Surrogate-model predictions

P-3m1 SrMg2Sb2(0001) on C2/c Ta2O5(100) by ML-predicted r2SCAN+rVV10 -> work of separation W_sep 0.8 J/m^2
tetragonal Nb5Ge3(110)/trigonal MgBe2N2(0001) junction by ML-predicted r2SCAN+rVV10 (remark: this method failed a lab check: work of separation) -> work of separation W_sep 2.1 J/m^2
cubic NdZn(110)/cubic K2S(111) junction by ML-predicted r2SCAN+rVV10 (remark: this method failed a lab check: work of separation) -> work of separation W_sep 0.4 J/m^2
cubic TiW(111) [bcc (111)]/TaN(10-11) [P-6m2] junction by ML-predicted r2SCAN+rVV10 -> work of separation W_sep 4.9 J/m^2